Estimated by a model fitted to DFT

According to ML-estimated HSE06, a phosphorus–vacancy defect pair (PN–VAl) in wurtzite aluminum nitride (P63mc) has a pair binding energy (energy released on pairing) for P_N^{0} + Va_Al^{0} ⇌ (P_N–Va_Al)^{0} of 3.4 eV.
At the estimated HSE06 level, Y on Hf's site next to interstitial Cr in HfO2 (Pca21) (remark: shallow levels aren't counted) shows an E(+3/+2) - E_VBM of 1.4 eV.
At the ML-HSE06 level, interstitial Li next to interstitial Li in zinc-blende GaAs (F-43m) (remark: shallow levels aren't counted) shows an E(+2/0) - E_VBM of 1.26 eV.
According to ML-predicted HSE06, a cobalt–lithium defect pair (Co_i–Li_i) in wurtzite gallium(III) nitride (P63mc) (remark: shallow levels aren't counted) has an E(+2/0) - E_VBM of 3.15 eV.
At the ML-estimated HSE06 level, an oxygen–titanium defect pair (OSi–TiSi) in 4H-silicon carbide shows a pair binding energy (energy released on pairing) for O_Si^{0} + Ti_Si^{0} ⇌ (O_Si–Ti_Si)^{0} of 0.69 eV.
According to ML-estimated HSE06, Be on Si's site next to Hf on Si's site in alpha-quartz SiO2 (P3221) has a pair binding energy (energy released on pairing) for neutral pair from neutral constituents of 1.21 eV.
According to ML-predicted HSE06, a boron–chlorine defect pair (B_N–Cl_i) in hexagonal boron nitride has a pair binding energy (energy released on pairing) for neutral pair from neutral constituents of 3.68 eV.
At the surrogate HSE06 level, a chlorine–tantalum defect pair (ClO–TaAl) in theta-aluminium oxide (C2/m) (remark: shallow levels aren't counted) shows an E_CBM - E(+2/+1) of 2.45 eV.
At the surrogate r2SCAN level, vanadium hopping between interstitial positions in garnet Y3Al5O12 (Ia-3d) (q=+3) shows a migration barrier of 1.15 eV.
According to estimated HSE06, C on Si's site next to interstitial Cr in zinc-blende SiGe (F-43m) (an ordered alloy) (remark: shallow levels aren't counted) has an E(+1/0) - E_VBM of 0.69 eV.
At the estimated HSE06 level, Ca on Sr's site next to interstitial F in tetragonal SrTiO3 (I4/mcm) (remark: shallow levels aren't counted) shows an E(+1/0) - E_VBM of 0.49 eV.
According to ML-estimated HSE06, Sr on In's site next to Zn on In's site in bixbyite In2O3 (Ia-3) has a pair binding energy (energy released on pairing) for Sr_In^{-1} + Zn_In^{-1} ⇌ (Sr_In–Zn_In)^{-2} of -0.23 eV.
According to estimated HSE06, the germanium–vacancy pair moving on the magnesium sublattice in rock-salt magnesia (Fm-3m) (q=0) has a migration barrier of 2.59 eV.
According to ML-predicted HSE06, a tellurium–yttrium defect pair (TeN–YSi) in β-silicon nitride has a pair binding energy (energy released on pairing) for Te_N^{+2} + Y_Si^{0} ⇌ (Te_N–Y_Si)^{+2} of 2.14 eV.
At the estimated HSE06 level, a hafnium–lithium defect pair (HfZr–LiZr) in m-zirconium oxide shows a pair binding energy (energy released on pairing) for Hf_Zr^{0} + Li_Zr^{-1} ⇌ (Hf_Zr–Li_Zr)^{-1} of 0.04 eV.
According to ML-predicted HSE06, a vacancy of Hf next to interstitial Na in HfSiO4 (I41/amd) (remark: shallow levels aren't counted) has an E(+2/+1) - E_VBM of 0.43 eV.
According to surrogate r2SCAN, Ta migration by the interstitial mechanism in Si (Fd-3m) (diamond-cubic, charge +3) has a migration barrier of 1.9 eV.
According to ML-predicted HSE06, a chlorine–rhenium defect pair (ClO–ReCu) in cuprite (dicopper oxide) (remark: shallow levels aren't counted) has an E(+2/+1) - E_VBM of 0.03 eV.
According to ML-HSE06, a chlorine–magnesium defect pair (ClO–MgZn) in wurtzite zinc(II) oxide (P63mc) has a pair binding energy (energy released on pairing) for p-type limit, E_F = E_v of -0.11 eV.
At the estimated HSE06 level, an indium–titanium defect pair (In_Ti–Ti_i) in rutile titania shows a pair binding energy (energy released on pairing) for In_Ti^{-1} + Ti_i^{+1} ⇌ (In_Ti–Ti_i)^{0} of 0.28 eV.
According to ML-HSE06, a carbon–copper defect pair (C_i–Cu_i) in sphalerite-type cadmium telluride has a pair binding energy (energy released on pairing) for neutral pair from neutral constituents of 0.4 eV.
According to ML-predicted r2SCAN, manganese hopping between interstitial positions in rhombohedral yttrium oxyfluoride (R-3m) (q=+2) has a migration barrier of 2.07 eV.
At the surrogate HSE06 level, Be on La's site next to interstitial Na in hexagonal La2O3 (P-3m1) shows a pair binding energy (energy released on pairing) for Be_La^{-1} + Na_i^{+1} ⇌ (Be_La–Na_i)^{0} of 0.82 eV.
At the ML-r2SCAN level, the lutetium–vacancy pair moving on the niobium sublattice in bcc niobium metal (Im-3m) shows a migration barrier of 1.13 eV.
At the ML-predicted HSE06 level, a potassium–lanthanum defect pair (K_i–La_i) in rhombohedral perovskite lanthanum aluminum oxide shows a pair binding energy (energy released on pairing) for K_i^{+1} + La_i^{+2} ⇌ (K_i–La_i)^{+3} of -0.15 eV.
According to surrogate HSE06, a lanthanum–chromium defect pair (La_B–Cr_i) in c-boron arsenide has a pair binding energy (energy released on pairing) for p-type limit, E_F = E_v of 0.35 eV.
According to ML-HSE06, Mo on Ga's site next to interstitial Na in β-Ga2O3 (C2/m) has a pair binding energy (energy released on pairing) for neutral pair from neutral constituents of 0.09 eV.
According to ML-predicted HSE06, Lu migration by the interstitial mechanism in C (Fd-3m) (diamond-cubic, charge +3) has a migration barrier of 2.87 eV.
At the estimated r2SCAN level, Ge migration by the interstitial mechanism in SnO2 (P42/mnm) (rutile, charge 0) shows a migration barrier of 0.6 eV.
At the ML-predicted HSE06 level, Re on Mo's site next to interstitial S in 2H-MoS2 (P63/mmc) (remark: shallow levels aren't counted) shows an E(+1/0) - E_VBM of 0.83 eV.
At the ML-HSE06 level, B on Sc's site next to Ca on Sc's site in cubic Sc2O3 (Ia-3) shows a pair binding energy (energy released on pairing) for neutral pair from neutral constituents of 0.97 eV.
According to surrogate HSE06, an arsenic–cadmium defect pair (AsGa–CdIn) in IGZO (P2/m) (long-range-ordered alloy) has a pair binding energy (energy released on pairing) for neutral pair from neutral constituents of 2.57 eV.